amorphous As23Ge20Se57 | ML-r2SCAN+rVV10 (remark: a learned potential made the glass) | Young's modulus: 16.8 GPa
amorphous Nb64Ti36 oxide | ML-r2SCAN+rVV10 (remark: a learned potential made the glass) | Young's modulus: 83 GPa
amorphous Hf0.76Al0.24O1.88 | ML-r2SCAN+rVV10 (remark: a learned potential made the glass) | Young's modulus: 155 GPa
amorphous Al87Hf13 oxide | ML-r2SCAN+rVV10 (remark: a learned potential made the glass) | Young's modulus: 161 GPa
amorphous In46Zn30Sn24 oxide | ML-r2SCAN+rVV10 (remark: a learned potential made the glass) | Young's modulus: 110 GPa
amorphous Co49Ga21Ni15B15 | ML-r2SCAN (remark: a learned potential made the glass; the modulus is about 15% above a fully relaxed glass's) | Young's modulus: 139 GPa
amorphous Cu84Al10Nb6 oxide | ML-r2SCAN+rVV10 (remark: a learned potential made the glass) | Young's modulus: 80 GPa
amorphous In65Ga22As13 oxide | ML-r2SCAN+rVV10 (remark: a learned potential made the glass) | Young's modulus: 104 GPa
amorphous B0.69Si0.28Al0.03O1.64 | ML-r2SCAN+rVV10 (remark: a learned potential made the glass) | Young's modulus: 33.2 GPa
amorphous Zn0.19Se0.81 | ML-r2SCAN+rVV10 (remark: a learned potential made the glass) | Young's modulus: 18.2 GPa
amorphous Ta0.47Hf0.35Mg0.18O2.055 | ML-r2SCAN+rVV10 (remark: a learned potential made the glass) | Young's modulus: 116 GPa
amorphous SrAlOxNy (Sr:Al = 73:27, O:N = 62:38) | ML-r2SCAN+rVV10 (remark: a learned potential made the glass) | Young's modulus: 65 GPa
amorphous Nb0.13Si0.05Se0.82 | ML-r2SCAN+rVV10 (remark: a learned potential made the glass) | Young's modulus: 16.0 GPa
amorphous Te64La29Zr7 oxide | ML-r2SCAN+rVV10 (remark: a learned potential made the glass) | Young's modulus: 47.7 GPa
amorphous MgZnOxNy (Mg:Zn = 52:48, O:N = 80:20) | ML-r2SCAN+rVV10 (remark: a learned potential made the glass) | Young's modulus: 108 GPa
amorphous Ge0.45As0.14Se0.41 | ML-r2SCAN+rVV10 (remark: a learned potential made the glass) | Young's modulus: 32.9 GPa
amorphous Hf0.21Si0.46S0.33 | ML-r2SCAN+rVV10 (remark: a learned potential made the glass) | Young's modulus: 74 GPa
amorphous Co–Si (60 at.% Co and 40 at.% Si, ρ = 2.195 g/cm³) | ML-r2SCAN+rVV10 (remark: a learned potential made the glass) | Young's modulus: 196 GPa
amorphous Co0.68Ti0.13Ta0.11Fe0.08 | ML-r2SCAN (remark: a learned potential made the glass; the modulus is about 15% above a fully relaxed glass's) | Young's modulus: 155 GPa
amorphous Fe0.77Ni0.14Ta0.09 | ML-r2SCAN (remark: a learned potential made the glass; the modulus is about 15% above a fully relaxed glass's) | Young's modulus: 148 GPa
amorphous Ge41As9Te28Se22 | ML-r2SCAN+rVV10 (remark: a learned potential made the glass) | Young's modulus: 26.7 GPa
amorphous Zn0.41Ga0.24In0.22Sn0.13O1.36 | ML-r2SCAN+rVV10 (remark: a learned potential made the glass) | Young's modulus: 106 GPa
amorphous Ge0.19As0.06Te0.39S0.36 | ML-r2SCAN+rVV10 (remark: a learned potential made the glass) | Young's modulus: 17.5 GPa
amorphous Ge0.24As0.55Te0.21 | ML-r2SCAN+rVV10 (remark: a learned potential made the glass) | Young's modulus: 30.8 GPa
amorphous Sb0.29Te0.61Se0.1 | ML-r2SCAN+rVV10 (remark: a learned potential made the glass) | Young's modulus: 20.8 GPa
amorphous Ta0.45Ti0.16B0.39 | ML-r2SCAN (remark: a learned potential made the glass; the modulus is about 15% above a fully relaxed glass's) | Young's modulus: 240 GPa
amorphous Ni78Zr22 oxide | ML-r2SCAN+rVV10 (remark: a learned potential made the glass) | Young's modulus: 115 GPa
amorphous W0.33Si0.33P0.34 | ML-r2SCAN (remark: a learned potential made the glass; the modulus is about 15% above a fully relaxed glass's) | Young's modulus: 150 GPa
amorphous In0.48Sn0.29Ga0.23O1.65 | ML-r2SCAN+rVV10 (remark: a learned potential made the glass) | Young's modulus: 116 GPa
amorphous Nb0.71Ta0.14Y0.08Si0.07O2.385 | ML-r2SCAN+rVV10 (remark: a learned potential made the glass) | Young's modulus: 71 GPa
amorphous Y0.44Hf0.38Al0.18O1.69 | ML-r2SCAN+rVV10 (remark: a learned potential made the glass) | Young's modulus: 131 GPa
amorphous Zr0.4Ni0.26Ge0.34 | ML-r2SCAN (remark: a learned potential made the glass; the modulus is about 15% above a fully relaxed glass's) | Young's modulus: 121 GPa